Neural-network predictions for real and hypothetical materials:

tetragonal Sr4MgGa10Si2Sb6 in P4/mbm was studied in ML-r²SCAN+rVV10, where its colour CIELAB (L*) equals 80.4.
Within ML-DFT-r2SCAN, tetragonal TiCu4Zn3 in P4/mmm is found to have a colour CIELAB (L*) of 77.5.
hexagonal Ba6PdMg5 in P-6 was studied in ML-DFT-r2SCAN, where its colour CIELAB (L*) equals 75.9.
Within ML-DFT-r2SCAN, orthorhombic La2IrPdGe4 in Amm2 is found to have a colour CIELAB (L*) of 73.3.
tetragonal Ba2MgMnC in P4/mmm was studied in ML-DFT-r2SCAN, where its colour CIELAB (L*) equals 71.0.
Within ML-DFT-r2SCAN, Mg2ZrAu6 in C2/m is found to have a colour CIELAB (L*) of 80.6.
Within ML-DFT-r2SCAN, rhombohedral Sr2Cu15Ca2 in R-3m is found to have a colour CIELAB (L*) of 82.9.
monoclinic Zr2Ru in C2/m was studied in ML-r²SCAN+rVV10, where its colour CIELAB (L*) equals 79.5.
CaPt2Rh3 in P6/mmm was studied in ML-DFT-r2SCAN, where its colour CIELAB (L*) equals 86.1.
Within ML-DFT-r2SCAN, orthorhombic Pt5InAl2 in Pbam is found to have a colour CIELAB (L*) of 82.4.
monoclinic La2Al3In2Cu9Ir in C2/m was studied in ML-DFT-r2SCAN, where its colour CIELAB (L*) equals 80.0.
Sr49Y2Mg7Pt in Fm-3m was studied in ML-DFT-r2SCAN, where its colour CIELAB (L*) equals 85.7.
Within ML-DFT-r2SCAN, orthorhombic MgRh6Al5 in Immm is found to have a colour CIELAB (L*) of 75.6.
Within ML-DFT-r2SCAN, cubic Pd13Bi3 in Fd-3m is found to have a colour CIELAB (L*) of 82.0.
Within ML-DFT-r2SCAN, Hf5In4Al in P4/mmm is found to have a colour CIELAB (L*) of 74.4.
orthorhombic PdCu14Ge in Amm2 was studied in ML-DFT-r2SCAN, where its colour CIELAB (L*) equals 86.0.
monoclinic PdCoCu3 in C2/m was studied in ML-DFT-r2SCAN, where its colour CIELAB (L*) equals 83.9.
orthorhombic Sc2RuGe3 in Fmmm was studied in ML-DFT-r2SCAN, where its colour CIELAB (L*) equals 76.5.
trigonal V4In2CZr in P-3m1 was studied in ML-DFT-r2SCAN, where its colour CIELAB (L*) equals 77.3.
Within ML-DFT-r2SCAN, orthorhombic YIrSn2 in Immm is found to have a colour CIELAB (L*) of 73.1.
Within ML-r²SCAN+rVV10, rhombohedral Sc5GaTe4 in R-3m is found to have a colour CIELAB (L*) of 64.8.
tetragonal PdSnSe4 in P-4m2 was studied in ML-r²SCAN+rVV10, where its colour CIELAB (L*) equals 73.2.
tetragonal BaSi4Ga5 in P4/mmm was studied in ML-DFT-r2SCAN, where its colour CIELAB (L*) equals 83.0.
hexagonal GdPdSn in P-62m was studied in ML-DFT-r2SCAN, where its colour CIELAB (L*) equals 75.3.
orthorhombic ZnNi2As in Cmcm was studied in ML-DFT-r2SCAN, where its colour CIELAB (L*) equals 77.0.
Within ML-DFT-r2SCAN, orthorhombic Ca2AuAl5 in Pbam is found to have a colour CIELAB (L*) of 83.9.
hexagonal PbTaS2 in P-6m2 was studied in ML-DFT-r2SCAN, where its colour CIELAB (L*) equals 68.3.
Within ML-DFT-r2SCAN, GeScTiPt2 in I-4m2 is found to have a colour CIELAB (L*) of 76.4.
monoclinic BaLaTm5Pt3Rh2 in C2/m was studied in ML-DFT-r2SCAN, where its colour CIELAB (L*) equals 75.2.
tetragonal CaAgZn3 in I4mm was studied in ML-DFT-r2SCAN, where its colour CIELAB (L*) equals 92.6.
Within ML-DFT-r2SCAN, tetragonal Nb2ScMo in P4/mmm is found to have a colour CIELAB (L*) of 80.5.
trigonal YbIn2La2O8 in P-3c1 was studied in ML-DFT-r2SCAN, where its colour CIELAB (L*) equals 35.7.